formula & symmetry & system & functional & remark & result \\
\hline
GeTiO4 & I-4 & - & ML-r2SCAN & - & effective mass of holes 6 m₀ \\
ordered InSb₀.₆As₀.₄ & F-43m & (110) slab, from the bulk band edges & ML-HSE06 & - & ionization energy 4.9 eV \\
Ba2UO2(NbO4)2 & Cm & (110) surface, from the bulk band edges & ML-HSE06 & - & ionization energy 7.1 eV \\
Mn6Fe17O32 & P-1 & - & ML-r2SCAN+U & - & rigidity modulus 68 GPa \\
ScWMoB6 & R3m & - & ML-r2SCAN & - & ω_p 4.6 eV \\
Ge₇Si₂₅ & P1 & - & ML-r2SCAN & - & effective mass of holes 0.31 m₀ \\
NaEuHg6 & P-6m2 & - & ML-r2SCAN & - & ΔH_f -0.3 eV per atom \\
Sr₅Sb₂O₂ & Ima2 & substitutional fluorine on the oxygen site & an ML model of the study of a defect (r2SCAN+rVV10, against HSE06's band edges, with one trapped carrier's self-interaction removed) & further charges may be stable & ΔE_f of the defect at midgap under optimal growth conditions for its formation 0.0 eV \\
monoclinic ZrSe₃ (001) on a tetragonal BiOI (001) substrate & - & - & ML-r2SCAN+rVV10 with HSE06 band edges & - & valence band step from BiOI to ZrSe₃ 1.2 eV \\
Sr₂B₂O₅ & P-1 & (110) slab & ML-r2SCAN & - & surface energy γ 0.6 J/m² \\
Mg₂CoCu₅B₂ & P4/mbm & neutral cobalt vacancy defect, Co-rich growth conditions & ML-r2SCAN & - & defect formation enthalpy ΔH_f 0.8 eV \\
largely disordered AlTa in contact with HfO₂ & - & - & ML-r2SCAN & a learned potential made the glass & work per unit area to separate the interface without relaxation 2.8 J/m² \\